| Compound | Symmetry | Method | mh* [m_0] |
|---|---|---|---|
| KAl(MoO4)2 | C2/m | ML-DFT (r2SCAN) | 3.01 |
| ZnIn2Se3O | P1 | ML-r2SCAN+rVV10 | 0.73 |
| FrNiBr3 | P63/mmc | ML-r2SCAN+U | 2.44 |
| K4Rb4Zn4SnGe3 | C2/c | ML-DFT (r2SCAN) | 1.53 |